Estimates, from a fitted model

compound | ML-estimated band gap [electron volts]
LuScCr0.04Fe1.96O6, 1.78
BaCoSeF, 1.32
LaBSeO2, 3.34
SmTlTeSe, 1.17
CsSnAsS5, 2.26
CsSn0.7W1.3O6, 3.75
Dy0.17La0.83MnO3, 1.31
Sr0.7Ba0.3Cu2O2, 3.13
Sn0.83Ge0.17S, 1.28
Ce3S5PCl2, 2.52
MnO0.98F0.02, 3.99
Cs0.207Cu1.863Zn1.06Ge0.86Si0.1Se4, 1.57
Cu7GeS5Cl, 1.76
ScAl0.5Ga0.5CO (No. 166), 1.59
Sr0.16Pb0.84Se, 0.63
Gd1.98La0.02Te3, 0.72
Bi2S11SeI2, 1.60
Ca5(AlO3)3F, 6.41
SrI4Ti4O15, 2.74
LiAl0.2Fe0.8O2, 2.24
K2In10Bi2S19, 1.72
InP0.23N0.77, 0.69
SrCeAgTe3 (No. 62), 1.37
MgGeSb2, 0.88